ML estimates.

| crystal | symmetry | theory | remark | estimated band gap with spin-orbit coupling [eV] |
|---|---|---|---|---|
| MgTe2O5 | Pbcn | ML-hybrid DFT (HSE06) | - | 3.23 |
| YTaS4 | I41/amd | ML-hybrid DFT (HSE06) | - | 2.31 |
| Ti2Pt3Au3 | R32 | ML-DFT (r2SCAN) | - | 0.00 |
| K2(HF2)F2 | P4/mmm | ML-DFT (r2SCAN) | - | 2.26 |
| Nd3CuBaO7 | P6_3 | ML-r2SCAN+rVV10 | 4f levels left out | 0.99 |
| Ba6RaSrF16 | P321 | ML-DFT (r2SCAN) | - | 7.02 |
| K4(OCN)I3 | Pnma | ML-hybrid DFT (HSE06) | - | 5.00 |
| Ca3HfV9P7 | P-3m1 | ML-DFT (r2SCAN) | - | 0.00 |
| NaLiBaGaAlO2N2 | P2/m | ML-hybrid DFT (HSE06) | - | 3.43 |
| Na16Ag14Sn7Pb3S32 | P2_1/c | ML-hybrid DFT (HSE06) | - | 2.23 |
| ScNi2Al3 | I4/mmm | ML-DFT (r2SCAN) | - | 0.01 |
| Tl4Sr8GaNb10ReO40 | P4/m | ML-r2SCANh | - | 1.61 |
| Sr2MnN3 | Immm | ML-DFT (r2SCAN) | - | 0.10 |
| Ba4SbAl | C2/c | ML-r2SCAN+rVV10 | - | 0.00 |
| PdTi5Bi3 | P6_3/mcm | ML-DFT (r2SCAN) | - | 0.00 |
| SrHfSnS5 | P2_1/m | ML-DFT (r2SCAN) | - | 0.81 |
| W3O8I2 | C2/c | ML-r2SCANh | - | 0.96 |
| As2ZnGeS6 | R3 | ML-hybrid DFT (HSE06) | - | 1.77 |
| Ni2CaSb | P-6m2 | ML-DFT (r2SCAN) | - | 0.00 |
| Mg3ZrTe2Ru4Rh18 | P4mm | ML-DFT (r2SCAN) | - | 0.00 |
| Hf4NiPd2 | Cmcm | ML-DFT (r2SCAN) | - | 0.00 |
| MnNb3Mo3N6 | Imm2 | ML-DFT (r2SCAN) | - | 0.00 |
| RaGe6N8 | Imm2 | ML-hybrid DFT (HSE06) | - | 4.12 |
| K3Sc2RhO6 | C2/m | ML-DFT (r2SCAN) | - | 2.42 |